Surrogate-model predictions

With estimated r2SCAN+rVV10, we obtain for I4/m Hf5Te4(110) covered by Fm-3m NiSi2(111) a work of separation of 1.4 J/m².

With estimated r2SCAN+rVV10, we obtain for Fm-3m Pt(110) covered by Fd-3m ScNi2(110) a work of separation of 5.6 J/m².

With estimated r2SCAN+rVV10, we obtain for P42/mnm TiO2(110) on R-3m TlBiS2(0001) a work of separation of 0.3 J/m².

With estimated r2SCAN+rVV10, we obtain for Pm-3m CsCl(110) covered by Pmmn Ag3Sn(100) (remark: this method failed a lab check: work of separation) a work of separation of 0.4 J/m².

Calculations on P-3m1 Pr2O2Se(01-11) covered by Im-3m Nb(111) with estimated r2SCAN+rVV10 (remark: this method failed a lab check: work of separation) yield a work of separation of 1.8 J/m².

Calculations on Ag(001) on AlN(11−20) (wurtzite structure) with estimated r2SCAN+rVV10 (remark: this method failed its lab check) yield a work of separation of 1.2 J/m².

Calculations on Im-3m Ir3Ge7(100) covered by Im-3m Mo(100) with estimated r2SCAN+rVV10 yield a work of separation of 4.1 J/m².

Calculations on I4/mcm Mo5Ge3(110) covered by P6_3/mmc Tc(0001) with estimated r2SCAN+rVV10 yield a work of separation of 4.8 J/m².

With estimated r2SCAN+rVV10, we obtain for the Cu3Au(111)–anti-CdI2-structured Ta2C(01−12) interface (remark: this method has passed no lab check, and failed one on pairs that react) a work of separation of 3.5 J/m².

Calculations on P6_3/mmc V2GaC(0001) covered by Pm-3m Cu3Au(100) with estimated r2SCAN+rVV10 yield a work of separation of 4.5 J/m².

Calculations on P2_1/m PbTi3O7(001) covered by P6/mmm LaGa2(0001) with estimated r2SCAN+rVV10 (remark: this method failed a lab check: work of separation) yield a work of separation of 2.5 J/m².

With estimated r2SCAN+rVV10, we obtain for Pnma LaAsTe(101) covered by P6_3/mmc PtSb(10-11) (remark: this method failed a lab check: work of separation) a work of separation of 1.4 J/m².

With estimated r2SCAN+rVV10, we obtain for Fm-3m NaF(100) covered by R-3m PdCoO2(01-15) (remark: this method failed a lab check: work of separation) a work of separation of 0.5 J/m².

Calculations on Fm-3m Cu(111) covered by Pm-3m PaIr3(100) with estimated r2SCAN+rVV10 yield a work of separation of 3.8 J/m².

Calculations on Pbam Ru5Si3(010) covered by P6_422 TaSi2(10-10) with estimated r2SCAN+rVV10 yield a work of separation of 4.7 J/m².

Calculations on R-3m MoB2(10-14) covered by I4_1/amd Mo2N(001) with estimated r2SCAN+rVV10 yield a work of separation of 3.5 J/m².

With estimated r2SCAN+rVV10, we obtain for Pnma YCuS2(100) covered by Pnma TiB(001) (remark: this method failed a lab check: work of separation) a work of separation of 2.7 J/m².

With estimated r2SCAN+rVV10, we obtain for I-4 Cu2ZnSnSe4(100) covered by Pnma SrRuO3(010) (remark: this method failed a lab check: work of separation) a work of separation of 1.1 J/m².

With estimated r2SCAN+rVV10, we obtain for I4/mmm Ba4Sb2O(001) covered by P-42_1c Pd4Se(001) (remark: this method failed a lab check: work of separation) a work of separation of 2.1 J/m².

Calculations on F-43m GaSb(110) covered by P2_12_12_1 BaGeO3(001) with estimated r2SCAN+rVV10 yield a work of separation of 0.4 J/m².

Calculations on the Ag(111)–molybdenum disilicide-structured MoSi2(101) interface with estimated r2SCAN+rVV10 (remark: this method has passed no lab check, and failed one on pairs that react) yield a work of separation of 2.3 J/m².

Calculations on P4/mmm NbRu(111) on Pm-3m CuAu3(110) with estimated r2SCAN+rVV10 yield a work of separation of 3.9 J/m².

With estimated r2SCAN+rVV10, we obtain for Cmcm TaB(010) on P-3m1 NiTe2(0001) a work of separation of 3 J/m².

Calculations on Pnnm PtGe2(110) covered by P6/mmm TaB2(10-11) with estimated r2SCAN+rVV10 yield a work of separation of 2.1 J/m².